Machine-learning estimates, not calculations

ferroelectric orthorhombic hafnia, P substitutional on O neighboring H at an interstitial site by estimated HSE06 -> binding energy (positive if they attract) (P_O(-1) + H_i(+1) → P_O–H_i(0)) 0.96 eV
corundum (aluminum oxide), La substitutional on Al neighboring Cr at an interstitial site by ML-predicted HSE06 -> binding energy (positive if they attract) (La_Al(0) + Cr_i(0) → La_Al–Cr_i(0)) 0.42 eV
wurtzite zinc oxide (P63mc, No. 186), diffusion of interstitial Ru, +3 charge state by surrogate HSE06 -> migration barrier 1.22 eV
wurtzite beryllium oxide (P63mc, No. 186), vacancy-assisted diffusion of substitutional W on Be sites, +2 charge state by estimated r²SCAN -> migration barrier 2.8 eV
4H-silicon carbide, Pd substitutional on Si neighboring a Sc substitutional on Si by surrogate HSE06 (remark: shallow levels aren't counted) -> transition level below conduction band (0/-1) 2.33 eV
alpha-quartz silica (P3221, No. 154), K at an interstitial site neighboring Li at an interstitial site by ML-predicted HSE06 (remark: shallow levels aren't counted) -> transition level above valence band (+2/0) 5.03 eV
zinc-blende indium phosphide (F-43m, No. 216), La substitutional on In neighboring a Sr substitutional on In by ML-predicted HSE06 (remark: shallow levels aren't counted) -> transition level above valence band (+1/-1) 0.12 eV
wurtzite gallium nitride (P63mc, No. 186), Hf substitutional on Ga neighboring a N vacancy defect by surrogate HSE06 (remark: shallow levels aren't counted) -> transition level above valence band (+2/+1) 2.14 eV
silicon-I, Ga on a lattice site neighboring P on a lattice site by ML-estimated HSE06 -> binding energy (positive if they attract) (Fermi level at the conduction band's bottom) 0.78 eV
tetragonal tin monoxide (P4/nmm, No. 129), diffusion of interstitial N, -3 charge state by estimated HSE06 -> migration barrier 1.24 eV
zinc-blende gallium phosphide (F-43m, No. 216), vacancy-assisted diffusion of substitutional Se on P sites, -2 charge state by estimated HSE06 -> migration barrier 3.11 eV
w-aluminum nitride, Li substitutional on Al neighboring a Sr substitutional on Al by surrogate HSE06 (remark: shallow levels aren't counted) -> transition level above valence band (0/-1) 1.72 eV
β-gallium(III) oxide (C2/m, No. 12), C substitutional on O neighboring a Re substitutional on Ga by ML-HSE06 -> binding energy (positive if they attract) (Fermi level at mid-gap) 0.18 eV
bixbyite indium(III) oxide (Ia-3, No. 206), diffusion of interstitial Pt, +4 charge state by estimated r²SCAN -> migration barrier 1.84 eV
baddeleyite (zirconium dioxide), Mg substitutional on Zr neighboring Cl at an interstitial site by ML-estimated HSE06 -> binding energy (positive if they attract) (Mg_Zr(0) + Cl_i(+1) → Mg_Zr–Cl_i(+1)) 1.28 eV
ordered Hf0.5Zr0.5O2 (Pc, No. 7), Sr substitutional on Hf neighboring Cu at an interstitial site, an ordered alloy by ML-HSE06 -> binding energy (positive if they attract) (Fermi level at the conduction band's bottom) 0.24 eV
tetragonal germania, Ta substitutional on Ge neighboring a Ta substitutional on Ge by surrogate HSE06 -> binding energy (positive if they attract) (Fermi level at the valence band's top) -0.18 eV
β-silicon nitride, Sc substitutional on Si neighboring a Te substitutional on N by ML-HSE06 -> binding energy (positive if they attract) (Sc_Si(-1) + Te_N(+1) → Sc_Si–Te_N(0)) 0.96 eV
CuAu-I ordered In0.5Ga0.5As (P-4m2, No. 115), Na substitutional on In neighboring a Zr substitutional on In, an ordered alloy by ML-predicted HSE06 -> binding energy (positive if they attract) (Fermi level at the conduction band's bottom) 0.57 eV
zinc-blende cadmium telluride, Ag substitutional on Cd neighboring a Mg substitutional on Cd by ML-estimated HSE06 -> binding energy (positive if they attract) (Fermi level at the valence band's top) 0.05 eV